Estimated by a model fitted to DFT

We ran estimated HSE06 on a pair made of a carbon interstitial and hafnium-site tin (C(i)–Sn(Hf)) in monoclinic HfO2 and found that its association energy (positive means attraction) for neutral defects is 0.42 eV. When Ga on Si's site next to interstitial Co in zinc-blende SiGe (F-43m) (an ordered alloy) is calculated with ML-estimated HSE06, the association energy (positive means attraction) for Fermi level at the valence band maximum is 0.41 eV. We ran estimated HSE06 on a pair made of a copper interstitial and aluminum-site beryllium (Cu(i)–Be(Al)) in α-Al2O3 (R-3c) and found that its association energy (positive means attraction) for Fermi level at the conduction band minimum is 0.29 eV. When a pair made of cadmium-site zinc and cadmium-site scandium (Zn(Cd)–Sc(Cd)) in zinc-blende CdTe is calculated with ML-estimated HSE06, the association energy (positive means attraction) for Fermi level at the valence band maximum is 0.04 eV. We ran ML-predicted HSE06 on a pair made of a potassium interstitial and arsenic-site sulfur (K(i)–S(As)) in zinc-blende GaAs (F-43m) and found that its association energy (positive means attraction) for Fermi level in the middle of the gap is -0.36 eV. When a pair made of nitrogen-site silicon and nitrogen-site carbon (Si(N)–C(N)) in 2H-AlN is calculated with ML-predicted HSE06, the association energy (positive means attraction) for C(N)× + Si(N)•• → (C(N)-Si(N))•• is 2.54 eV. We ran estimated HSE06 on Bi on Si's site next to F on Si's site in diamond cubic Si (Fd-3m) and found that its association energy (positive means attraction) for Bi(Si)× + F(Si)′ → (Bi(Si)-F(Si))′ is 1.9 eV. When a pair made of an iron interstitial and a sulfur vacancy defect (Fe(i)–Vac(S)) in zinc-blende ZnS (F-43m) is calculated with surrogate HSE06, the association energy (positive means attraction) for neutral defects is 1.19 eV. We ran ML-predicted HSE06 on a pair made of a zinc vacancy defect and selenium-site carbon (Vac(Zn)–C(Se)) in cubic ZnSe and found that its association energy (positive means attraction) for Fermi level in the middle of the gap is -0.28 eV. We ran ML-HSE06 on a pair made of a nickel interstitial and gallium-site titanium (Ni(i)–Ti(Ga)) in α-GaN and found that its association energy (positive means attraction) for Ti(Ga)× + Ni(i)× → (Ti(Ga)-Ni(i))× is 0.44 eV. We ran ML-predicted HSE06 on a pair made of phosphorus-site selenium and phosphorus-site fluorine (Se(P)–F(P)) in 3C-GaP and found that its association energy (positive means attraction) for Fermi level at the conduction band minimum is 1.22 eV. We ran surrogate HSE06 on a pair made of zirconium-site tungsten and zirconium-site cadmium (W(Zr)–Cd(Zr)) in monoclinic ZrO2 (P21/c) and found that its association energy (positive means attraction) for Cd(Zr)× + W(Zr)•• → (Cd(Zr)-W(Zr))•• is 0.36 eV. We ran surrogate HSE06 on a pair made of indium-site manganese and indium-site cadmium (Mn(In)–Cd(In)) in zinc-blende InP and found that its association energy (positive means attraction) for neutral defects is 0.59 eV. We ran ML-estimated HSE06 on a pair made of a nitrogen interstitial and germanium-site nickel (N(i)–Ni(Ge)) in rutile GeO2 and found that its association energy (positive means attraction) for Ni(Ge)× + N(i)•• → (Ni(Ge)-N(i))•• is 1.36 eV. We ran estimated HSE06 on a pair made of a hydrogen interstitial and indium-site beryllium (H(i)–Be(In)) in InGaZnO4 (indium gallium zinc oxide) (P2/m) (an ordered alloy) and found that its association energy (positive means attraction) for Fermi level at the valence band maximum is 0.31 eV. When Cl on O's site next to Si on Y's site in cubic Y2O3 (Ia-3) is calculated with ML-predicted HSE06, the association energy (positive means attraction) for Fermi level at the conduction band minimum is 1.69 eV.